Machine-learning estimates, not calculations

Fm-3m Pt(100) covered by Pm-3m ZrRh3(111) | estimated r²SCAN+rVV10 | work of separation (WoS) 4.76 J/m²
P63/mmc WS2(0001) covered by R-3 La4Ti3O12(0001) | estimated r²SCAN+rVV10 | work of separation (WoS) 0.53 J/m²
Ce(111)/C49-type TiSi2(010) | estimated r²SCAN+rVV10 (remark: this method has passed no lab check, and failed one on pairs that react) | interfacial cleavage energy 2.75 J/m²
Cmcm YGe3(010) covered by Pnma Cr3C2(100) | estimated r²SCAN+rVV10 | work of separation (WoS) 4.05 J/m²
P-4m2 CdZnTe2(100) [zincblende (110)] covered by P63/mmc Ru(10-10) | estimated r²SCAN+rVV10 (remark: this method failed a lab check: work of separation) | work of separation (WoS) 2.11 J/m²
I-4 Cu2ZnSnS4(100) covered by Fm-3m ScAs(100) | estimated r²SCAN+rVV10 (remark: this method failed a lab check: work of separation) | work of separation (WoS) 0.73 J/m²
F-43m AlP(110) covered by P63/mmc AuSn(10-11) | estimated r²SCAN+rVV10 (remark: this method failed a lab check: work of separation) | work of separation (WoS) 1.08 J/m²
I41/amd Sn(101) on P42/mnm IrO2(101) | estimated r²SCAN+rVV10 | work of separation (WoS) 2.52 J/m²
P63/mmc NbSe2(0001) covered by P-31c Ti3O(0001) | estimated r²SCAN+rVV10 | work of separation (WoS) 3.09 J/m²
Pm-3m KMgF3(100) on P-62m SrP(10-10) | estimated r²SCAN+rVV10 | work of separation (WoS) 0.82 J/m²
F-43m GaAs(100) on R-3m Ca2AsI(10-14) | estimated r²SCAN+rVV10 | work of separation (WoS) 0.71 J/m²
P-3m1 Rb2PtC2(10-10) covered by Fd-3m LiGa(111) | estimated r²SCAN+rVV10 (remark: this method failed a lab check: work of separation) | work of separation (WoS) 0.26 J/m²
R-3m PdCoO2(01-15) covered by P4/mmm MnPt(001) | estimated r²SCAN+rVV10 | work of separation (WoS) 3.62 J/m²
P4/nmm SnO(001) on I-42m Cu2ZnGeSe4(001) | estimated r²SCAN+rVV10 | work of separation (WoS) 0.62 J/m²
P63/mmc Ta3AlC2(0001) covered by I4/mmm TaNi2(001) | estimated r²SCAN+rVV10 | work of separation (WoS) 5.25 J/m²
R-3m GaGeTe(0001) covered by Pm-3m YMg(111) | estimated r²SCAN+rVV10 (remark: this method failed a lab check: work of separation) | work of separation (WoS) 1.54 J/m²